# Approximate values from a learned model for real and hypothetical materials (not simulated directly)

Cr2Co3Ir3 [P-6m2]; ML-r2SCAN; plasma frequency: 3.90 eV
Mg5ZrAg6 [Immm]; ML-r2SCAN; plasma frequency: 4.37 eV
Si3ZnBi5 [P31m]; ML-r²SCAN+rVV10; plasma frequency: 4.10 eV
YAu2Ge [P63/mmc]; ML-r2SCAN; plasma frequency: 4.36 eV
FeCoRuZn [F-43m]; ML-r2SCAN; plasma frequency: 4.41 eV
Fe2Pd3 [Cmcm]; ML-r2SCAN; plasma frequency: 5.42 eV
Sc3In3AsSe8 [R-3m]; ML-r²SCAN+rVV10; plasma frequency: 1.96 eV
Mn3In6Cu4Bi3Pt3 [F-43m]; ML-r²SCAN+rVV10; plasma frequency: 3.69 eV
Al10Ga20Co5Cu3Pd2 [P3m1]; ML-r2SCAN; plasma frequency: 3.79 eV
Cs4Ca5Cu2Ge4As2P [Pm]; ML-r2SCAN; plasma frequency: 1.57 eV
PtZrRhAu [Cm]; ML-r2SCAN; plasma frequency: 3.60 eV
Pt3ZnAl2 [P4/mmm]; ML-r2SCAN; plasma frequency: 7.10 eV
Ca6Ti3Sn3C4 [C2]; ML-r2SCAN; plasma frequency: 2.25 eV
Ti2NiPtRu2Al2 [P-4m2]; ML-r2SCAN; plasma frequency: 3.37 eV
RhPdCu6 [P4/mmm]; ML-r2SCAN; plasma frequency: 5.20 eV
La18MgCd2Te15 [P3]; ML-r²SCAN+rVV10; plasma frequency: 1.74 eV